Compound; Space group; Theory; Result
LaOPZn; P4/nmm, no. 129; ML-DFT (r2SCAN); ion-clamped dielectric constant (r²SCAN) 8.3
Cl3K5N6; Im-3m, no. 229; ML-DFT (r2SCAN); predicted band gap 3.77 eV